Estimates, from a fitted model

# ML-estimated band gap [electron volts]; ML-estimated enthalpy of formation ΔH_f [eV/atom]; ML-estimated static dielectric constant; ML-estimated characteristic Debye temperature [K]; ML-estimated thermal conductivity k [W/mK]
tristrontium diantimonide 1.20 -1.14 17.2 198 1.31
TeS₃ 1.99 0.00 11.7 175 1.60
Cu2AsIO4 2.20 -0.97 8.4 264 2.07
La₈Pb₇O₁₉ (C2/c, No. 15) 3.15 -2.62 32.2 242 1.87
YbH₂AsO₅ 4.08 -2.09 9.6 400 3.38
RbEuCl3 3.05 -2.57 6.3 181 1.08
Pb0.87Ge0.13Se 0.24 -0.46 224 168 0.96
Rb3Na2Sm6Cu9S20 1.54 -1.33 13.8 264 0.92
AlKS₂ 4.48 -1.56 7.8 262 2.34
B₁₀H₁₆PO 6.01 -0.24 4.40 332 2.65
In₁.₅₅Ga₀.₄₅HgSe₄ 1.54 -0.56 13.2 178 0.97
Cd₀.₉₅Hg₀.₀₅Cr₂Se₄ 1.19 -0.73 12.1 229 2.74
Rb₀.₂Na₀.₈P₃Ge₃ 2.02 -0.25 13.7 276 2.79
Ca₂.₆Ce₁.₄Bi₃ (I4̄3d, No. 220) 0.20 -1.03 23.0 189 1.31
AgSnIrS4 1.13 -0.48 13.7 238 1.81
Cu₂Hg₀.₈₉Sn₁.₁₁Te₁.₆₈Se₂.₃₂ 0.53 -0.27 17.0 191 1.13
RbNdTiTe4 0.58 -1.24 16.8 145 0.60
BPSO₆ 7.24 -1.99 5.3 486 6.7
K₃LaCl₆ 6.43 -2.43 6.3 195 1.04
Cd₀.₉Zn₀.₁Al₂Se₄ 3.05 -0.99 8.6 246 1.90
Mg₀.₀₃Mn₁.₉₇O₄Zn 2.09 -2.02 11.0 517 4.87
potassium hexabromoniobate(IV) 1.40 -1.55 8.5 129 0.53
Cu₃NbO₃.₅₈P₀.₄₂ (P4̄3m, No. 215) 1.92 -1.49 10.7 316 1.42
germanium carbide (P6₃mc, No. 186) 2.80 0.12 10.1 738 443